ML-r²SCAN+rVV10 gives Pt(001) deposited on B-ended MoB2(0001) (remark: this method failed a lab check) a work of separation of 4.3 J/m².

ML-r2SCAN predicts that Cs2Mg(H2V2O7)2·2H2O [P-1] has a hole mass of 18 m_e.

ML-r2SCAN predicts that the neutral point defect V_Mn in Au4MnOSe6 [P63mc] (under manganese-rich conditions) has a formation energy of 3.5 eV.

ML-r2SCAN gives Ag2ZnF4 [Fd-3m] a hole mass of 6 m_e.